Values estimated by a neural network for possibly hypothetical materials

Formula  Symmetry  System  Functional  Remark  Result
K3AuS2  R-3c  Vac_{Au} defect, Δμ at the growth limit of lowest defect ΔH_f  ML-r2SCAN+rVV10 with HSE06 band edges  further charges may be stable  formation energy with Fermi level in mid gap 0.89 eV
Hf7ZrO16  P1  H_{i} defect, Δμ at the growth limit of lowest defect ΔH_f  ML-r2SCAN with HSE06 band edges  further charges may be stable  formation energy with Fermi level in mid gap 1.15 eV
Mg4Te3Se  R3m  F_{Se} defect, Δμ at the growth limit of lowest defect ΔH_f  ML-r2SCAN+rVV10 with HSE06 band edges  further charges may be stable  formation energy with Fermi level in mid gap 1.22 eV
SnGeS3  P21/c  Li_{Sn} defect, Δμ at the growth limit of lowest defect ΔH_f  ML-r2SCAN+rVV10 with HSE06 band edges  further charges may be stable  formation energy with Fermi level in mid gap 0.07 eV
LiGeAsS  R3m  Vac_{S} defect, Δμ at the growth limit of lowest defect ΔH_f  ML-r2SCAN with HSE06 band edges  further charges may be stable  formation energy with Fermi level in mid gap 1.13 eV
CdGeSbAs  Cc  Te_{Sb} defect, Δμ at the growth limit of lowest defect ΔH_f  ML-r2SCAN+rVV10 with HSE06 band edges  further charges may be stable  formation energy with Fermi level in mid gap 0.76 eV
BaCa5Te6  C2/m  Mn on Ca's site, in the growth that favours it most  ML-r2SCAN+rVV10 with HSE06 band edges  further charges may be stable  formation energy with Fermi level in mid gap 0.41 eV
Sm2Ti2O5S2  I4/mmm  O_{S} defect, Δμ at the growth limit of lowest defect ΔH_f  ML-r2SCAN with HSE06 band edges  further charges may be stable  formation energy with Fermi level in mid gap 0.71 eV
Ga8As7P  F-43m  N_{P} defect, Δμ at the growth limit of lowest defect ΔH_f  ML-r2SCAN with HSE06 band edges  further charges may be stable  formation energy with Fermi level in mid gap 1.86 eV
Rb2KAg3P2  R-3m  Vac_{P} defect, Δμ at the growth limit of lowest defect ΔH_f  ML-r2SCAN+rVV10 with HSE06 band edges  further charges may be stable  formation energy with Fermi level in mid gap 1.32 eV
CsTeSe3  P21/c  N_{Se} defect, Δμ at the growth limit of lowest defect ΔH_f  ML-r2SCAN+rVV10 with HSE06 band edges  further charges may be stable  formation energy with Fermi level in mid gap 3.08 eV
Li2EuSiSe4  I-42m  H_{i} defect, Δμ at the growth limit of lowest defect ΔH_f  ML-r2SCAN+rVV10 with HSE06 band edges  further charges may be stable  formation energy with Fermi level in mid gap 1.69 eV
BaMgCdTe3  Cmcm  Vac_{Mg} defect, Δμ at the growth limit of lowest defect ΔH_f  ML-r2SCAN+rVV10 with HSE06 band edges  further charges may be stable  formation energy with Fermi level in mid gap 0.37 eV
Zr2WO4(SbO4)2  Pbcn  Zr_{W} defect, Δμ at the growth limit of lowest defect ΔH_f  ML-r2SCAN with HSE06 band edges  further charges may be stable  formation energy with Fermi level in mid gap 3.39 eV
NaErO2  R-3m  Na vacancy, in the growth that favours it most  ML-r2SCAN with HSE06 band edges  further charges may be stable  formation energy with Fermi level in mid gap -0.17 eV
AgTa2O6  Pbcn  N_{O} defect  an ML model of the study of a defect (r2SCAN, against HSE06's band edges)  further charges may be stable  defect's formation energy in mid-gap, under the growth that favours it 4.29 eV
Ba2LaSbO6  R-3  Vac_{Sb} defect, Δμ at the growth limit of lowest defect ΔH_f  ML-r2SCAN with HSE06 band edges  further charges may be stable  formation energy with Fermi level in mid gap 4.08 eV
Sr2LuTaO6  P21/c  Cs_{Sr} defect, Δμ at the growth limit of lowest defect ΔH_f  ML-r2SCAN with HSE06 band edges  further charges may be stable  formation energy with Fermi level in mid gap 0.56 eV
LiNbO2  P63/mmc  N on O's site, in the growth that favours it most  ML-r2SCAN with HSE06 band edges  further charges may be stable  formation energy with Fermi level in mid gap 0.03 eV
GeAs2Se4  R-3m  Na on Ge's site  an ML model of the study of a defect (r2SCAN+rVV10, against HSE06's band edges)  further charges may be stable  defect's formation energy in mid-gap, under the growth that favours it -0.50 eV
ScP5O14  C2/c  O vacancy, in the growth that favours it most  ML-r2SCAN with HSE06 band edges  further charges may be stable  formation energy with Fermi level in mid gap 0.99 eV
magnesium molybdate (MgMoO4)  C2/m  Re_{Mo} defect, Δμ at the growth limit of lowest defect ΔH_f  ML-r2SCAN with HSE06 band edges  further charges may be stable  formation energy with Fermi level in mid gap 0.66 eV
MnSb4O12  P1  Br on O's site, in the growth that favours it most  ML-r2SCAN with HSE06 band edges  further charges may be stable  formation energy with Fermi level in mid gap 1.85 eV
MgZn2Te2Se  P3m1  As_{Te} defect  an ML model of the study of a defect (r2SCAN+rVV10, against HSE06's band edges, with one trapped carrier's self-interaction removed)  further charges may be stable  defect's formation energy in mid-gap, under the growth that favours it 0.15 eV
BaSn3O4  P-62c  H_{i} defect  an ML model of the study of a defect (r2SCAN, against HSE06's band edges)  further charges may be stable  defect's formation energy in mid-gap, under the growth that favours it 1.34 eV
Bi2Se2S  R-3m  H_{i} defect  an ML model of the study of a defect (r2SCAN+rVV10, against HSE06's band edges)  further charges may be stable  defect's formation energy in mid-gap, under the growth that favours it 1.01 eV
indium tellurate (In2TeO6)  P321  Sn_{In} defect, Δμ at the growth limit of lowest defect ΔH_f  ML-r2SCAN with HSE06 band edges  further charges may be stable  formation energy with Fermi level in mid gap -1.14 eV
Ba2PF  P3m1  As_{P} defect  an ML model of the study of a defect (r2SCAN+rVV10, against HSE06's band edges)  further charges may be stable  defect's formation energy in mid-gap, under the growth that favours it 0.22 eV
magnesium heptaboride (MgB7)  Cmmm  Al_{Mg} defect, Δμ at the growth limit of lowest defect ΔH_f  ML-r2SCAN with HSE06 band edges  further charges may be stable  formation energy with Fermi level in mid gap 0.67 eV
rocksaline MgWN2  -  Al_{Mg} defect  an ML model of the study of a defect (r2SCAN, against HSE06's band edges)  further charges may be stable  defect's formation energy in mid-gap, under the growth that favours it 1.18 eV
MgCdSe2  P-4m2  B_{Se} defect, Δμ at the growth limit of lowest defect ΔH_f  ML-r2SCAN+rVV10 with HSE06 band edges  further charges may be stable  formation energy with Fermi level in mid gap 3.97 eV
ErSO4Cl  C2/m  Vac_{Er} defect, Δμ at the growth limit of lowest defect ΔH_f  ML-r2SCAN with HSE06 band edges  further charges may be stable  formation energy with Fermi level in mid gap 1.41 eV